Surrogate-model predictions

At the ML-estimated r2SCAN+rVV10 level, I4/mcm Cr5B3(001) on Pm-3m CoAl(100) shows a work of separation per unit area of 6.6 J/m².
According to ML-estimated r2SCAN+rVV10, Fm-3m Cu(111) on I4/mmm Pa(101) has a work of separation per unit area of 3.4 J/m².
At the ML-estimated r2SCAN+rVV10 level, the tetragonal Nb3B2(111)/hexagonal LaCu2(10-10) interface shows a work of separation per unit area of 3.5 J/m².
According to ML-estimated r2SCAN+rVV10, Fm-3m LaMg3(100) on P6/mmm VB2(10-12) has a work of separation per unit area of 2.8 J/m².
At the ML-estimated r2SCAN+rVV10 level, the TaN(10-10) (P-6m2)/cubic RbCl(100) interface (remark: this method failed a lab check: work of separation) shows a work of separation per unit area of 0.3 J/m².
At the ML-estimated r2SCAN+rVV10 level, the tetragonal V3B2(201)/rhombohedral BaTiO3(11-20) interface (remark: this method failed a lab check: work of separation) shows a work of separation per unit area of 2.2 J/m².
At the ML-estimated r2SCAN+rVV10 level, the rhombohedral PdCoO2(0001)/tetragonal Ba2SnO4(001) interface (remark: this method failed a lab check: work of separation) shows a work of separation per unit area of 1.2 J/m².
According to ML-estimated r2SCAN+rVV10, the body-centered cubic K(110)/rutile-type IrO2(100) interface has a work of separation per unit area of 2.3 J/m².
At the ML-estimated r2SCAN+rVV10 level, the tetragonal ZnF2(101)/cubic Co3O4(111) interface shows a work of separation per unit area of 1.1 J/m².
At the ML-estimated r2SCAN+rVV10 level, the tetragonal BaO2(001)/orthorhombic Ge2ON2(110) interface shows a work of separation per unit area of 1.2 J/m².
At the ML-estimated r2SCAN+rVV10 level, the body-centered tetragonal Pa(101)/rhombohedral Zr3O(11-23) interface shows a work of separation per unit area of 3.6 J/m².
According to ML-estimated r2SCAN+rVV10, the orthorhombic LaOS(110)/hexagonal CaAgAs(10-10) interface has a work of separation per unit area of 1.4 J/m².